Approximate values: calculated results with some random noise added.

Here the 2D migration barrier in the (0 0 1) plane for migration of the Co interstitial in WSe2 (P6_3/mmc, bulk 2H, q=+1, unpaired electrons: 2) is given by approximate DFT-r2SCAN as about 0.73 eV.
Estimated 3D migration energy barrier Em for Ag migration by the interstitial mechanism in BN (F-43m, zinc-blende, charge 0, unpaired electrons: 1) (approximate DFT-HSE06): 2.80 eV.
Applied to migration of the P interstitial in Cu2O (Pn-3m, cuprite, q=-1) (remark: 1 of the search's elastic bands or relaxations gave no result, which could hide a lower path; In r2SCAN the search met a form with two or more host atoms on other elements' sites, 1.6 eV under the path's top; The lowest form's or the saddle's largest moves, in the smaller cell and then in HSE06, add up to over 0.8 Å, so HSE06's value is less sure), approximate DFT-r2SCAN gives the 3D migration energy barrier Em as 1.4 eV.
For the 2D migration barrier in the (0 0 1) plane for migration of the Pt interstitial in YOF (R-3m, rhombohedral, q=+2) (remark: In r2SCAN the search met a form with two or more host atoms on other elements' sites, 2.5 eV under the path's top; The r2SCAN search in 96 sites also met a path whose top is at only about 2.0 eV), the approximate DFT-HSE06 value is about 2.90 eV.
With approximate DFT-HSE06, the 3D migration energy barrier Em for migration of the Al interstitial in TiO2 (I4_1/amd, anatase, q=+3) is 0.79 eV.
According to approximate DFT-HSE06, the 3D migration energy barrier Em for Ni migration by the interstitial mechanism in ZnSe (F-43m, zinc-blende, charge 0) equals about 0.40 eV.
In this work, the 3D migration energy barrier Em for V_{Ti}-mediated Zr_{Ti} diffusion in Ti (P6_3/mmc, hcp) at the approximate DFT-r2SCAN level is 0.63 eV.
In the approximate DFT-HSE06 description of migration of the Ag interstitial in InP (F-43m, zinc-blende, q=+1), the 3D migration energy barrier Em is 0.52 eV.
Approximate DFT-r2SCAN | V_{Ti}-mediated Re_{Ti} diffusion in TiN (Fm-3m, rock-salt) | 3D migration energy barrier Em | 4.42 eV
For the 3D migration energy barrier Em of migration of the Pd interstitial in Y2O3 (Ia-3, bixbyite, q=+2, unpaired electrons: 2) (remark: If the spin changes on the way, to 0 unpaired electrons, the barrier in r2SCAN could be as low as 1.27 eV; If the spin changes on the way, to 0 unpaired electrons, the barrier in HSE06 could be as low as 1.28 eV), approximate DFT-HSE06 yields 1.44 eV.
For Mn migration by the interstitial mechanism in GaP (F-43m, zinc-blende, charge 0, unpaired electrons: 3), approximate DFT-r2SCAN gives the 3D migration energy barrier Em as 0.2 eV.
Approximate DFT-HSE06 puts the 2D migration barrier in the (1 0 0) plane for migration of the In interstitial in ZrO2 (P2_1/c, monoclinic, q=+1) at 1.9 eV.
Method: approximate DFT-HSE06; property: 3D migration energy barrier Em; structure: migration of the Zr interstitial in TaLiO3 (R3c, rhombohedral, q=+4) (remark: The r2SCAN search in the smaller supercell gave a path whose top lies 0.2 eV above this path's highest saddle in that same cell; In r2SCAN the search met a form with two or more host atoms on other elements' sites, 1.7 eV under the path's top); value: 4.30 eV.
Q: What is the approximate DFT-r2SCAN migration barrier height along [0 0 1] for migration of the Cu interstitial in HfO2 (Pca2_1, polar orthorhombic, q=+1)? A: 1.0 eV.
The migration barrier height along [1 0 1] for migration of the Mn interstitial in ZrO2 (P2_1/c, monoclinic, q=+3, unpaired electrons: 4), according to approximate DFT-HSE06, is 2.36 eV.
For V_{O}-mediated S_{O} diffusion in La2O3 (P-3m1, hexagonal, q=+2), we find the approximate DFT-r2SCAN 2D migration barrier in the (0 0 1) plane to be 1.59 eV.
